Estimated by a model fitted to DFT

Task: estimate the ML-estimated HSE result for bromine at the oxygen position neighboring beryllium in an interstitial position in monoclinic HfO2 in P21/c (remark: shallow levels aren't counted).
Answer: transition level above valence band (-1/-3) 5.62 eV

Q: What does ML-HSE give for chromium in an interstitial position neighboring hydrogen in an interstitial position in Si-I (remark: shallow levels aren't counted)?
A: The transition level above valence band (+1/0) is 0.24 eV.

Q: What does estimated HSE give for germanium at the aluminum position neighboring chlorine in an interstitial position in θ-Al2O3 (remark: shallow levels aren't counted)?
A: The transition level above valence band (+2/+1) is 1.72 eV.

Q: What does ML-predicted HSE give for silver at the silicon position neighboring fluorine at the carbon position in 4H-SiC (remark: shallow levels aren't counted)?
A: The transition level above valence band (+2/+1) is 0.52 eV.

Task: estimate the ML-predicted HSE result for germanium at the gallium position neighboring phosphorus at the oxygen position in beta-Ga2O3 in C2/m.
Answer: binding energy (positive if they attract) (Ge_Ga(+1) + P_O(+5) → Ge_Ga–P_O(+6)) -1.51 eV

Task: estimate the ML-HSE result for calcium at the zirconium position neighboring silicon at the oxygen position in monoclinic ZrO2.
Answer: binding energy (positive if they attract) (Ca_Zr(-2) + Si_O(+4) → Ca_Zr–Si_O(+2)) 2.44 eV

Q: What does surrogate HSE give for sodium at the zinc position neighboring strontium at the zinc position in B4 ZnO?
A: The binding energy (positive if they attract) (Na_Zn(-1) + Sr_Zn(0) + h⁺ → Na_Zn–Sr_Zn(0)) is 0.16 eV.

Q: What does surrogate HSE give for Ga on Ti's site next to Y on Ti's site in rutile TiO2 in P42/mnm (remark: shallow levels aren't counted)?
A: The transition level above valence band (+1/0) is 0.32 eV.

Task: estimate the estimated HSE result for lutetium at the aluminum position neighboring sodium at the aluminum position in wurtzite AlN.
Answer: binding energy (positive if they attract) (between neutral defects) 0.21 eV

Q: What does surrogate HSE give for As on O's site next to Y on Ge's site in rutile GeO2 in P42/mnm?
A: The binding energy (positive if they attract) (As_O(-1) + Y_Ge(-1) → As_O–Y_Ge(-2)) is -0.6 eV.

Task: estimate the estimated HSE result for molybdenum at the gallium position neighboring silicon at the gallium position in hexagonal GaN.
Answer: binding energy (positive if they attract) (Mo_Ga(0) + Si_Ga(+1) + e⁻ → Mo_Ga–Si_Ga(0)) 0.17 eV

Q: What does estimated HSE give for tellurium at the oxygen position neighboring tellurium at the oxygen position in quartz (SiO2) in P3221 (remark: shallow levels aren't counted)?
A: The transition level above valence band (+2/+1) is 1.86 eV.

Task: estimate the ML-HSE result for Al on In's site next to K on In's site in bixbyite In2O3 in Ia-3 (remark: shallow levels aren't counted).
Answer: transition level above valence band (-1/-2) 1.45 eV